These calculated values have been blurred a little, so none is exact.

The metastable (3-/4-) CTL below the CBM that approximate HSE assigns to Oᵢ-Si_Hf in monoclinic HfO₂ (remark: some electrons of Si_Hf–O_i(-4) may be the host's own; Si_Hf–O_i(-4) may not be converged) is 0.4 eV.
Within the approximate r2SCAN+rVV10 approximation, the unrelaxed separation energy per unit area for monolayer PbI₂ supported on Au (111) takes the value about 0.70 J/m².
We consider B_Si-Au_Si in Si (remark: at or just beyond a band edge in HSE06), for which the approximate HSE (2+/1+) CTL above the VBM is about -0.03 eV.
The dopant segregation energy (interface minus Ge bulk) for an interstitial oxygen impurity at the film-substrate interface of GaAs on Ge(001) (1.55×10¹⁴ cm⁻²) (remark: a nearly equal site gives another shift), according to approximate HSE, is about -0.17 eV.
The entry for HfOs on Si (001) (remark: this method failed its lab check) records the approximate r2SCAN with HSE06 band edges Schottky barrier height for holes as 0.61 eV.
Estimated metastable (2-/3-) CTL below the CBM for Si_Hf-La_Hf in monoclinic HfO₂ (remark: some electrons of La_Hf–Si_Hf(-3) may be the host's own) (approximate HSE): about 0.26 eV.
Density functional theory with approximate HSE puts the dopant segregation energy (interface minus Ge bulk) for the GaAs/Ge(110) heterojunction with S replacing an interfacial Ge atom (1.46×10¹⁴ cm⁻²) (remark: another sort of site lies lower) at -0.50 eV.
Modelling Y_Al-Mg_Al in corundum (Al₂O₃) with approximate HSE, one finds that the (2+/1+) CTL above the VBM is about 0.02 eV.
The entry for the Si₀.₅Ge₀.₅/Ge(001) heterojunction with an interfacial Ge or Si atom replaced by Pb (0.78×10¹⁴ cm⁻²) (remark: the alloy is an ordered stand-in) records the approximate r²SCAN segregation energy from bulk Si₀.₅Ge₀.₅ as about -0.06 eV.
